A fitted model's guesses for materials that may not exist (not simulated directly)

compound  functional  remark  formation energy [eV/atom]
amorphous C-H-B (32 at.% H and 9 at.% B, balance C, 2.076 g/cm3)  ML-r²SCAN+rVV10  a learned potential made the glass  0.3
amorphous W<sub>0.54</sub>Ta<sub>0.08</sub>N<sub>0.38</sub>  ML-r²SCAN  a learned potential made the glass  -0.1
amorphous ZrSiYO<sub>x</sub>N<sub>y</sub> (Zr:Si:Y = 72:15:13, O:N = 72:28)  ML-r²SCAN+rVV10  a learned potential made the glass  -3.0
amorphous Ti54Nb38La8 oxide  ML-r²SCAN+rVV10  a learned potential made the glass  -3.2
amorphous Nb oxynitride with 46% N  ML-r²SCAN+rVV10  a learned potential made the glass  -2.0
amorphous Si21H47C32 at 1.929 g/cm³  ML-r²SCAN+rVV10  a learned potential made the glass  0.0
amorphous ZrBAlCaO<sub>x</sub>N<sub>y</sub> (Zr:B:Al:Ca = 62:16:15:7, O:N = 45:55)  ML-r²SCAN+rVV10  a learned potential made the glass  -2.3
amorphous HfSrO<sub>x</sub>N<sub>y</sub> (Hf:Sr = 89:11, O:N = 93:7)  ML-r²SCAN+rVV10  a learned potential made the glass  -3.6